Surrogate-model predictions

According to surrogate r²SCAN+rVV10, Th(100) (Fm-3m) grown on MgGeN2(100) (Pna21) (remark: this method failed a lab check: work of separation) has a work of separation (WoS) of 2.42 J m⁻². According to surrogate r²SCAN+rVV10, Zr2Ni(211) (I4/mcm) grown on HfTe5(021) (Cmcm) has a work of separation (WoS) of 2.94 J m⁻². At the surrogate r²SCAN+rVV10 level, Zr2Se(100) (Pnnm) grown on Th2N2Te(101) (I4/mmm) (remark: this method failed a lab check: work of separation) shows a work of separation (WoS) of 0.78 J m⁻². According to surrogate r²SCAN+rVV10, a RuAl(110) coating on La2SiO5(−101) (X1 oxyorthosilicate type) (remark: this method failed a lab check: a work of adhesion's change between two substrates) has an interfacial cleavage energy of 1.21 J m⁻². According to surrogate r²SCAN+rVV10, Pm-3m ScRh3(110) on C2/c Cu6Sn5(001) has a work of separation (WoS) of 3.45 J m⁻². According to surrogate r²SCAN+rVV10, MoS2(0001) (R3m) grown on La2Pd2O5(110) (P42/m) has a work of separation (WoS) of 0.65 J m⁻². At the surrogate r²SCAN+rVV10 level, Sb(0001) on N-ended MoN(11−20) (δ-MoN structure) (remark: this method has passed no lab check, and failed one on pairs that react) shows an interfacial cleavage energy of 0.4 J m⁻². At the surrogate r²SCAN+rVV10 level, MoO2(100) (P21/c) grown on Li2O(111) (Fm-3m) (remark: this method failed a lab check: work of separation) shows a work of separation (WoS) of 1.17 J m⁻². At the surrogate r²SCAN+rVV10 level, LuRh2(100) (Fd-3m) grown on K3AuO(100) (Pm-3m) (remark: this method failed a lab check: work of separation) shows a work of separation (WoS) of 1.29 J m⁻². At the surrogate r²SCAN+rVV10 level, TaN(100) (Fm-3m) grown on FePt(001) (P4/mmm) shows a work of separation (WoS) of 3.52 J m⁻². At the surrogate r²SCAN+rVV10 level, RuO2(100) (P42/mnm) grown on CdSnAs2(101) (I-42d) (remark: this method failed a lab check: work of separation) shows a work of separation (WoS) of 0.65 J m⁻². At the surrogate r²SCAN+rVV10 level, P-6m2 ZrTe(10-11) on I4/mcm Nb5Ge3(101) shows a work of separation (WoS) of 3.28 J m⁻². At the surrogate r²SCAN+rVV10 level, P4/mmm FePt(100) on R-3m NaN3(01-12) (remark: this method failed a lab check: work of separation) shows a work of separation (WoS) of 1.5 J m⁻². At the surrogate r²SCAN+rVV10 level, LaPb3(111) (Pm-3m) grown on Nb3Ge(111) (Pm-3n) shows a work of separation (WoS) of 2.34 J m⁻². At the surrogate r²SCAN+rVV10 level, Pt2Ge(11-21) (P-62m) grown on K2Te(111) (Fm-3m) (remark: this method failed a lab check: work of separation) shows a work of separation (WoS) of 0.6 J m⁻². At the surrogate r²SCAN+rVV10 level, TaRu(101) (P4/mmm) grown on TiO(20-1) (C2/m) shows a work of separation (WoS) of 3.45 J m⁻². At the surrogate r²SCAN+rVV10 level, a Pt(111) coating on YB-terminated YB2(11−21) (aluminium diboride type) (remark: this method has passed no lab check, and failed one on pairs that react) shows an interfacial cleavage energy of 4.55 J m⁻². According to surrogate r²SCAN+rVV10, RbHoSe2(10-14) (R-3m) grown on RbDyO2(10-14) (R-3m) has a work of separation (WoS) of 0.66 J m⁻². According to surrogate r²SCAN+rVV10, ZrN(100) (Fm-3m) grown on CsPbF3(100) (Pm-3m) (remark: this method failed a lab check: work of separation) has a work of separation (WoS) of 1.47 J m⁻². According to surrogate r²SCAN+rVV10, Nb5N6(10-10) (P63/mcm) grown on PtCoO2(0001) (R-3m) has a work of separation (WoS) of 5.54 J m⁻². According to surrogate r²SCAN+rVV10, Fm-3m YSe(100) on P63/mmc Mg(10-10) has a work of separation (WoS) of 0.82 J m⁻². At the surrogate r²SCAN+rVV10 level, TiAl(001) (P4/mmm) grown on CuI(110) (F-43m) (remark: this method failed a lab check: work of separation) shows a work of separation (WoS) of 1.97 J m⁻². At the surrogate r²SCAN+rVV10 level, a Ru(0001) coating on Cu2O(111) (cuprite type) (remark: this method failed a lab check: a work of adhesion's change between two substrates) shows an interfacial cleavage energy of 2.41 J m⁻². According to surrogate r²SCAN+rVV10, P63/mmc Nb2AlC(0001) on Pnnm NiSb2(010) has a work of separation (WoS) of 2.99 J m⁻².